At the ML-r2SCAN meta-GGA level, monoclinic Au2 F8 Zn1 in P2_1/c (at T = 300 K) shows a phonon thermal diffusivity of 0.6 mm²/s.

According to ML-r2SCAN meta-GGA, hexagonal Mo1 O6 Pb1 Sr1 in P-6c2 (at T = 300 K) has a phonon thermal diffusivity of 1.4 mm²/s.

At the ML-r2SCAN meta-GGA level, LaCrS3 in Pnma (at 300 K) shows a phonon thermal diffusivity of 2.5 mm²/s.

According to ML-r2SCAN meta-GGA, orthorhombic K2PbO3 (potassium plumbate) in Cmc2_1 (at T = 300 K) has a phonon thermal diffusivity of 0.9 mm²/s.

According to ML-r²SCAN+U, perovskite rubidium cobalt fluoride (at T = 300 K) has a phonon thermal diffusivity of 1.6 mm²/s.

According to ML-r²SCAN+rVV10, rhombohedral Be1 Na4 P2 in R-3m (at T = 300 K) has a phonon thermal diffusivity of 1.7 mm²/s.

At the ML-r²SCAN+U level, triclinic Ca8 Ge3 O24 Pt1 Ta4 in P-1 (at T = 300 K) shows a phonon thermal diffusivity of 1.3 mm²/s.

At the ML-r2SCAN meta-GGA level, monoclinic Np2O5 (neptunium(V) oxide) in C2/c (at T = 300 K) shows a phonon thermal diffusivity of 2.6 mm²/s.

At the ML-r²SCAN+U level, orthorhombic GaPO4 (gallium orthophosphate) in Pnma (at T = 300 K) shows a phonon thermal diffusivity of 2.5 mm²/s.

According to ML-r2SCAN meta-GGA, trigonal Ba3ZnTa2O9 (barium zinc tantalate) in P-3m1 (at T = 300 K) has a phonon thermal diffusivity of 1.8 mm²/s.

At the ML-r²SCAN+U level, rhombohedral Cl6 Mg1 Pd1 in R-3 (at T = 300 K) shows a phonon thermal diffusivity of 2.0 mm²/s.

At the ML-r2SCAN meta-GGA level, Sc2Cu2O5 in Pnma (at 300 K) shows a phonon thermal diffusivity of 2.6 mm²/s.

At the ML-r2SCAN meta-GGA level, Cd2TiAs4 in Pnma (at 300 K) shows a phonon thermal diffusivity of 1.3 mm²/s.

According to ML-r²SCAN+rVV10, YSeCl in P63mc (at 300 K) has a phonon thermal diffusivity of 3.4 mm²/s.

According to ML-r²SCAN+U, trigonal Ca2 Ni1 O6 Zn1 in P312 (at T = 300 K) has a phonon thermal diffusivity of 1.3 mm²/s.

According to ML-r2SCAN meta-GGA, Mg3Co2H10O20 in C2/c (at 300 K) has a phonon thermal diffusivity of 1.7 mm²/s.

At the ML-r2SCAN meta-GGA level, tetragonal ordered PbHf0.25Ti0.75O3 in I4mm (at T = 300 K) shows a phonon thermal diffusivity of 0.9 mm²/s.

At the ML-r²SCAN+U level, Ca5SnO6 in C2/m (at 300 K) shows a phonon thermal diffusivity of 2.0 mm²/s.

At the ML-r²SCAN+rVV10 level, hexagonal Al1 Mn1 Se7 Y3 in P6_3 (at T = 300 K) shows a phonon thermal diffusivity of 0.7 mm²/s.

At the ML-r2SCAN meta-GGA level, tetragonal ZrOS (zirconium oxysulfide) in P4/nmm (at T = 300 K) shows a phonon thermal diffusivity of 6 mm²/s.

At the ML-r2SCAN meta-GGA level, tetragonal Ag2 B1 Ga1 Te4 in I-4 (at T = 300 K) shows a phonon thermal diffusivity of 0.7 mm²/s.

At the ML-r2SCAN meta-GGA level, trigonal Ce1 Cl6 Li2 in P321 (at T = 300 K) shows a phonon thermal diffusivity of 0.5 mm²/s.

According to ML-r2SCAN meta-GGA, trigonal Ni1 O12 Y6 in P-3m1 (at T = 300 K) has a phonon thermal diffusivity of 1.5 mm²/s.

According to ML-r2SCAN meta-GGA, triclinic Rb1 S4 Sb2 in P-1 (at T = 300 K) has a phonon thermal diffusivity of 0.6 mm²/s.